Machine-learning estimates, not calculations

We ran ML-predicted DFT-HSE06 on Li$_{Al}$–Sn$_{Al}$ in 2H-AlN (remark: shallow levels aren't counted) and found that its (1−/3−) transition level above the valence band is 5.41 eV.